Compound; Space group; Case; Method; Remark; (0/1−) charge transition level above the VBM [eV]
Sr2GaGeN; P2_1/m; N-site C; ML-r2SCAN with HSE06 band edges; further charges may be stable; 0.16